Crystal, Symmetry, Method, Shear modulus [GPa]
La2PdAgSb4, P-4m2, ML-r²SCAN+rVV10, 29.8